About these data: all values are estimated by a machine-learned model of the named method and are neither calculated nor measured. Some random noise has been added.

Property: relaxed separation work; system: an interface holding a sheet density of 1.3e15 N atoms per cm² between Re(0001) and rutile-type TiO2(101) (remark: not checked against measurements); surrogate DFT-r2SCAN value: 0.30 J/m2.
Applied to the strontium–oxygen complex (Sr_Ga–O_i) in 3C-GaP, surrogate DFT-HSE06 gives the binding energy of the complex (neutral defects, > 0 is attractive) as about 0.45 eV.
Here the film-substrate work of separation (including relaxation, with the impurity remaining on the surface where it is more stable) for Mg(0001) in contact with TiB(210) across an interface containing 10.2 atoms/nm² of C (remark: this method has passed no lab check, and failed one on pairs that react) is given by surrogate r2SCAN+rVV10 as 1.97 J/m2.
We report the surrogate DFT-r2SCAN dopant segregation energy (positive if the dopant prefers the semiconductor interior to every interface site) for Bi at a site normally held by Si in the interfacial region of Nb3In (relaxed from COD 1538629)/Si(111) (remark: an idealized interface) as about -0.59 eV.
When B on In's site next to interstitial W in bixbyite In2O3 (Ia-3) is treated with surrogate DFT-HSE06, the binding energy (positive if they attract) (between neutral defects) is 3.0 eV.
Checked the surrogate DFT-HSE06 complex binding energy (energy cost of separating the pair) for neutral pair from neutral constituents for the complex formed by vanadium in an interstitial position and substitutional Au in diamond-cubic Ge and got about 1.93 eV.
Turning to Rh(111) on baddeleyite-type ZrO2(-111) with 1.4e15 atoms/cm² of Ti trapped beneath the film (remark: this method failed a lab check: a work of adhesion's change between two substrates), the surrogate r2SCAN+rVV10 separation energy per unit area (after relaxation, impurity kept on the side that minimizes the energy) amounts to 3.0 J/m2.
Result for Pt at an interstitial site at the interface of RhSn on Si(111) (remark: an idealized interface), surrogate DFT-r2SCAN level, segregation energy (dopant energy at the best interface site minus that inside the semiconductor): -1.85 eV.
For an extra Hf atom between lattice sites placed at the Cu-on-Si(100) interface (remark: an idealized interface), the segregation energy (dopant energy at the best interface site minus that inside the semiconductor) at the surrogate DFT-r2SCAN level of theory is -2.4 eV.
When a substitutional H impurity at the O site next to a substitutional Be impurity at the Mg site in MgO is treated with surrogate DFT-HSE06, the binding energy Eb for neutral defects (energy cost of separating the pair) is 0.46 eV.
Our surrogate DFT-r2SCAN estimate of the interfacial segregation energy (energy at the preferred interface site, taking the semiconductor interior as zero) for Ga on the Si sublattice located at the Si(100)/NbRh3 boundary (remark: an idealized interface) is about -1.14 eV.
Turning to an Al–Na defect pair (Al_Si–Na_Si) in zinc-blende SiGe (F4̄3m, cubic, long-range-ordered alloy), the surrogate DFT-HSE06 E_bind for neutral pair from neutral constituents (energy released on pairing) amounts to about 0.5 eV.
